Estimated by a model fitted to DFT

crystal	symmetry	case	theory	remark	result
4H-carborundum	P6₃mc, hexagonal	C_Si–F_Si center	surrogate HSE	-	binding energy E_b (energy released on pairing) for neutral defects 1.06 eV
beta-trisilicon tetranitride	-	Al_Si–Zr_Si center	ML-HSE	-	binding energy E_b (energy released on pairing) for (Al_Si–Zr_Si)′′ from Al_Si′ + Zr_Si′ -0.58 eV
bixbyite scandium(III) oxide	-	Yᵢ diffusion, triply positive	estimated r²SCAN	-	migration barrier 2.01 eV
zinc-blende ZnTe	-	Agᵢ diffusion, doubly positive	ML-r²SCAN	-	migration barrier 0.44 eV
diamond-cubic germanium	Fd3̄m, cubic	N_Ge–Fᵢ center	surrogate HSE	-	binding energy E_b (energy released on pairing) for (N_Ge–Fᵢ)× from N_Ge• + Fᵢ′ 1.13 eV
monoclinic zirconium oxide	-	Siᵢ diffusion, doubly positive	surrogate r²SCAN	-	migration barrier 2.56 eV
theta-aluminium oxide	C2/m, monoclinic	B_Al–Hf_Al center	surrogate HSE	shallow levels aren't counted	double donor level (+/2+) above E_v 0.14 eV
wurtzite ZnO	P63mc	Ga on Zn's site next to interstitial Fe	ML-predicted HSE	-	binding energy E_b (energy released on pairing) for neutral defects -0.08 eV
bixbyite In2O3	Ia-3	Ca on In's site next to W on In's site	ML-predicted HSE	-	binding energy E_b (energy released on pairing) for Fermi level in the middle of the gap 1.35 eV
alpha-quartz silicon(IV) oxide	P3₂21, trigonal	Ca_Si–Se_O center	surrogate HSE	-	binding energy E_b (energy released on pairing) for (Ca_Si–Se_O)′ from Ca_Si′ + Se_O× 2.37 eV
C (carbon)	Fd3̄m, cubic	Be_C–Nᵢ center	ML-predicted HSE	shallow levels aren't counted	acceptor level (−/0) above E_v 2.28 eV
rutile tin(IV) oxide	-	As_O–Ti_Sn center	estimated HSE	-	binding energy E_b (energy released on pairing) for neutral defects 0.43 eV
monoclinic hafnium dioxide	-	Pdᵢ diffusion, singly positive	ML-predicted HSE	-	migration barrier 2.85 eV
wurtzite gallium mononitride	P6₃mc, hexagonal	Si_Ga–Liᵢ center	ML-estimated HSE	-	binding energy E_b (energy released on pairing) for neutral defects -0.5 eV
hexagonal lanthanum(III) oxide	-	Mg_La–N_O center	estimated HSE	-	binding energy E_b (energy released on pairing) for (Mg_La–N_O)• from Mg_La′ + N_O•• 1.02 eV
beta-gallia	-	N_O–Fᵢ center	surrogate HSE	-	binding energy E_b (energy released on pairing) for Fermi level at the host's own trapped hole's level 1.21 eV
zircon-type hafnium(IV) silicate	-	Pdᵢ diffusion, triply positive	ML-r²SCAN	-	migration barrier 0.98 eV
InGaZnO4	P2/m	As on Ga's site next to K on In's site, an ordered alloy	surrogate HSE	-	binding energy E_b (energy released on pairing) for neutral defects 4.99 eV
HfZrO₄ (hafnium zirconate)	Pc, monoclinic	Ag_Hf–La_Zr center, chemically ordered alloy	surrogate HSE	-	binding energy E_b (energy released on pairing) for (Ag_Hf–La_Zr)• from Ag_Hf• + La_Zr× 0.98 eV
wurtzite beryllium monoxide	-	diffusion of O-site C via O vacancies, doubly negative	estimated r²SCAN	-	migration barrier 5.24 eV
rock-salt magnesium monoxide	-	diffusion of Mg-site Fe via Mg vacancies, doubly negative	surrogate r²SCAN	-	migration barrier 1.91 eV
α-quartz germanium oxide	-	Seᵢ diffusion, net charge 0	ML-HSE	-	migration barrier 1.02 eV
diamond cubic elemental silicon	-	Coᵢ–Cuᵢ center	ML-predicted HSE	-	binding energy E_b (energy released on pairing) for neutral defects 0.64 eV
hexagonal boron nitride	-	Ge_B–Cᵢ center	estimated HSE	-	binding energy E_b (energy released on pairing) for (Ge_B–Cᵢ)× from Ge_B× + Cᵢ× 1.73 eV